Compound  Space group  Method  Remark  Result
TiP4W3  P63mc, hexagonal  ML-HSE  -  predicted band gap 0.00 eV
H-terminated diamond(111) contacted by VNi3  -  ML-r2SCAN with HSE06 band edges  this method failed a lab check  electron barrier 4.59 eV
Ni8SbP2  C2/m, monoclinic  ML-r²SCAN  -  plasma frequency 3.58 eV
Fm-3m Al(100) on F-43m ErNiSb(110)  -  ML-r2SCAN+rVV10 with HSE06 band edges  this method failed a lab check; 4f levels left out  electron barrier 0.10 eV